Surrogate-model predictions for real and hypothetical materials (not first-principles results).

Within ML-r²SCAN+U, the (01-1) surface of CrVO3 in P-1 (from the bulk band edges) is found to have an E_vac − E_VBM of 4.94 eV. The (1 0 2) face of KLaF₄ (potassium lanthanum tetrafluoride) in P2₁2₁2₁ (from the bulk band edges) was studied in ML-HSE06, where its E_vac − E_VBM equals 9.09 eV. The (1 0 0) face of MoSe₃ (molybdenum triselenide) in P2₁2₁2₁ (from the bulk band edges) was studied in ML-HSE06, where its E_vac − E_VBM equals 5.55 eV. a Mg₃O(OH)₄(01-11) slab in P-3m1 (from the bulk band edges) was studied in ML-r²SCAN+rVV10, where its E_vac − E_VBM equals 5.14 eV. Within ML-r2SCAN, a LiDySe₂(0001) slab in R-3m (from the bulk band edges) (remark: 4f levels left out) is found to have an E_vac − E_VBM of 4.52 eV. Within ML-HSE06, the (100) surface of SrSnP2 in I-42d (from the bulk band edges) is found to have an E_vac − E_VBM of 4.59 eV. a Mg₅Si₂O₈Cl₂(1 0 0) slab in P2₁/c (from the bulk band edges) was studied in ML-r2SCAN, where its E_vac − E_VBM equals 7.45 eV. a Zr₂SiO₆(1 0 0) slab in P-1 (from the bulk band edges) was studied in ML-HSE06, where its E_vac − E_VBM equals 8.49 eV. The (4 0 -3) face of Zn₂V₂O₇ (zinc pyrovanadate) in C2/m (from the bulk band edges) was studied in ML-r2SCAN, where its E_vac − E_VBM equals 7.86 eV. a H₁₅C₁₅Br₂ClO₉(0 1 1) slab in P2₁ (from the bulk band edges) was studied in ML-r2SCAN, where its E_vac − E_VBM equals 6.37 eV. a Gd₃BiO₆(01-12) slab in R-3 (from the bulk band edges) was studied in ML-HSE06, where its E_vac − E_VBM equals 4.51 eV. Within ML-r2SCAN, a chalcopyrite magnesium germanium diphosphide(1 1 0) slab (from the bulk band edges) is found to have an E_vac − E_VBM of 5.48 eV. Within ML-r2SCAN, an ordered K₀.₅Na₀.₅CoS₂(0 1 0) slab in P-1 (from the bulk band edges) is found to have an E_vac − E_VBM of 4.09 eV. Within ML-r2SCAN, a GdLu₂H₃O₃(1 0 0) slab in Imm2 (from the bulk band edges) is found to have an E_vac − E_VBM of 5.14 eV. Within ML-r2SCAN, the (110) surface of CICl2F3 in Cmce (from the bulk band edges) is found to have an E_vac − E_VBM of 7.19 eV. Within ML-HSE06, a Zn₁₆PdSn₇O₃₂(1 1 1) slab in C2/m (from the bulk band edges) is found to have an E_vac − E_VBM of 6.89 eV. Within ML-r2SCAN, a SrCdS₂(11-20) slab in P6₃mc (from the bulk band edges) is found to have an E_vac − E_VBM of 5.12 eV. Within ML-r2SCAN, the (100) surface of YAgSe2 in C2/m (from the bulk band edges) is found to have an E_vac − E_VBM of 5.69 eV. Within ML-r²SCAN+U, a LaMnGeO₅(2 0 1) slab in P-1 (from the bulk band edges) is found to have an E_vac − E_VBM of 5.94 eV. Within ML-r2SCAN, the (10-1) surface of TlIn5S6 in P21/m (from the bulk band edges) is found to have an E_vac − E_VBM of 5.40 eV. The (101) surface of Zn2In3SiGeN7 in I-42m (from the bulk band edges) was studied in ML-r2SCAN, where its E_vac − E_VBM equals 5.40 eV. Within ML-HSE06, the (2 1 0) face of ThTi₂O₆ (thorium titanate) in C2/c (from the bulk band edges) is found to have an E_vac − E_VBM of 8.02 eV. The (3 3 1) face of K₂O (potassium monoxide) in Fm-3m (from the bulk band edges) was studied in ML-HSE06, where its E_vac − E_VBM equals 2.84 eV. Within ML-HSE06, an YScTe₂SeS(0 0 1) slab in C2/c (from the bulk band edges) is found to have an E_vac − E_VBM of 5.79 eV.